These calculated values have been blurred a little, so none is exact

approximate HSE06 gives a nearest-neighbor pair of a N atom occupying an O site and a Ca_La substitution in rhombohedral LaAlO3 (remark: the host may rearrange around Ca_La–N_O(+1)) an energy of the +2/+1 transition above the valence band top of 1.13 eV. approximate HSE06 predicts that the C_O-Ge_Al pair in alpha-Al2O3 (space group R-3c) (remark: C_O–Ge_Al(+5) may not be converged; C_O(+4) may not be converged) has a binding energy of the complex formed via C_O(+4) + Ge_Al(+1) → C_O–Ge_Al(+5) of -1.66 eV. approximate HSE06 predicts that the nearest-neighbour pair of the Si_Hf substitutional defect and substitutional Si on the Hf site in HfO2 (space group Pca21) has a binding energy (positive if they attract) (Si_Hf(0) + Si_Hf(+1) → Si_Hf–Si_Hf(+1)) of 1 eV. approximate r2SCAN predicts that Ta migration by the interstitial mechanism in SiC (space group F-43m) (3C, charge +1) (remark: r2SCAN's barrier changed by -0.30 eV from the smaller supercell to the larger, so it may not be converged in the cell's size; In r2SCAN, at the lowest form, the triplet lies only +0.33 eV from the closed shell before it relaxes, and it has a path only in the smaller cell) has a migration barrier (in all three dimensions) of 1.11 eV. approximate HSE06 gives As on Si's site next to a vacancy of Si in zinc-blende SiGe (space group F-43m) (an ordered alloy) (remark: As_Si–v_Si(-1) can rearrange into a lower defect; As_Si–v_Si(-2) can rearrange into a lower defect) a ε(-1/-2) above the valence band maximum of 1.05 eV. approximate HSE06 gives the nearest-neighbour configuration of Ti at a site normally held by Mo and substitutional Cl on the S site in bulk 2H-MoS2 a binding energy (positive if they attract) (Fermi level at the conduction band's bottom) of 0.78 eV. approximate HSE06 predicts that O on N's site in h-BN (space group P63/mmc) has a (+1/0) level measured from the valence band maximum of 4.67 eV. approximate HSE06 predicts that F on O's site next to interstitial H in α-quartz GeO2 (remark: F_O–H_i(-2) has rearranged away from the named sites; the host may rearrange around F_O–H_i(-2); at or just beyond a band edge in HSE06) has a distance of the 0/-2 level below the conduction band of -0.49 eV.